Surrogate-model predictions

tantalum nitride (100) [Fm-3m] grown on nickel monoaluminide (110) [Pm-3m] was studied in ML-predicted r2SCAN+rVV10, where its work of separation equals 2.5 J/m².

a beryllium(0001)/B-ended magnesium diboride (10−14) stack was studied in ML-predicted r2SCAN+rVV10 (remark: this method has passed no lab check, and failed one on pairs that react), where its work of separation equals 2.2 J/m².

Pnnm NiSb2(010) on Pna21 ZnGeN2(100) was studied in ML-predicted r2SCAN+rVV10 (remark: this method failed a lab check: work of separation), where its work of separation equals 1.5 J/m².

Hf3Ge2(111) [P4/mbm] grown on dicobalt silicide (001) [Pnma] was studied in ML-predicted r2SCAN+rVV10, where its work of separation equals 4.1 J/m².